# Machine-learning estimates for known or invented materials

Compound, Theory, Remark, per-atom formation energy [eV/atom]
melt-quenched amorphous MgTeSeS (atomic ratio Mg:Te:Se:S = 23:7:56:14), ML-r2SCAN+rVV10, a learned potential made the glass, -0.47
amorphous As28P28Se44, ML-r2SCAN+rVV10, a learned potential made the glass, 0.02